Machine-learning estimates, not calculations

{"formula": "diamond cubic Si", "sg": "Fd-3m", "case": "vanadium interstitial paired with substitutional Al", "xc": "ML-predicted hybrid DFT (HSE06)", "pairing energy for neutral pair from neutral constituents (positive = bound) [eV]": 1.69}